## Al₃Ga₄GeZn₄ (#65)
ML-r2SCAN meta-GGA results
shear elastic modulus: 17.9 GPa

## a-La₀.₄₅Si₀.₄₃Zr₀.₁₂O₁.₇₈
ML-r2SCAN meta-GGA results
remark: a learned potential made the glass
static dielectric constant ε0: 15.2

## Mg3S4 (C2/m)
ML-r2SCAN+rVV10 results
estimated E_gap: 2.39 eV

## amorphous P34Si35Mg31 oxide
ML-r2SCAN with HSE06's shift results
remark: a learned potential made the glass; this method failed a lab check
estimated Tauc gap energy ET: 6.94 eV

## (001) C₇H₁₀FN₃O₃S surface (#2), from the bulk band edges
ML-r2SCAN+rVV10 results
ionisation energy: 6.00 eV

## Os(0001) [P6₃/mmc]/Li₂Se(110) [Fm3̄m] stack
ML-r2SCAN+rVV10 results
remark: this method failed a lab check
work of separation: 1.32 J m⁻²

## C6H6LiNO4 (P21/c), (100) surface, from the bulk band edges
ML-HSE06 hybrid DFT results
ionisation energy: 6.39 eV

## a-Ge₀.₃₉Nb₀.₃₄Se₀.₂₇
ML-r2SCAN+rVV10 results
remark: a learned potential made the glass
energy of formation ΔEf: -0.29 eV per atom

## a-Zn₀.₄₅W₀.₃Si₀.₁₄Ge₀.₁₁O₁.₈₅
ML-r2SCAN+rVV10 results
remark: a learned potential made the glass
energy of formation ΔEf: -2.08 eV per atom

## (110) Bi₂O₇Si₂ surface (#227), from the bulk band edges
ML-HSE06 hybrid DFT results
ionisation energy: 6.28 eV

## CrPa3Se6 (P-1)
ML-HSE06 hybrid DFT results
estimated E_gap: 0.18 eV

## FeCo6Pt (P3m1), (0001) surface
ML-r2SCAN meta-GGA results
surface energy: 1.94 J m⁻²